## melt-quenched amorphous Zr-Ta-O (cation ratio Zr:Ta = 86:14)
ML-r2SCAN meta-GGA results
remark: a learned potential made the glass
static relative permittivity: 23.7

## melt-quenched amorphous N-Al-H (40 at.% Al and 15 at.% H, balance N, mass density 2.411 g cm⁻³)
ML-r2SCAN meta-GGA results
remark: a learned potential made the glass
static relative permittivity: 7.45

## melt-quenched amorphous P₁₂.₆Si₁₁.₃Hf₉.₃O₅₅.₅N₁₁.₄
ML-r2SCAN meta-GGA results
remark: a learned potential made the glass
static relative permittivity: 7.33

## amorphous Al56W44 oxide
ML-r2SCAN meta-GGA results
remark: a learned potential made the glass
static relative permittivity: 8.1

## amorphous Hf33Ti28Zr22Co17 oxide
ML-r2SCAN meta-GGA results
remark: a learned potential made the glass
static relative permittivity: 21.7

## amorphous Hf56Al44 oxide
ML-r2SCAN meta-GGA results
remark: a learned potential made the glass
static relative permittivity: 14.8

## amorphous Sb26Ge8Te66
ML-r2SCAN meta-GGA results
remark: a learned potential made the glass
static relative permittivity: 41.8

## melt-quenched amorphous Al-Se-S (27 at.% Se and 23 at.% S, balance Al)
ML-r2SCAN meta-GGA results
remark: a learned potential made the glass
static relative permittivity: 9.5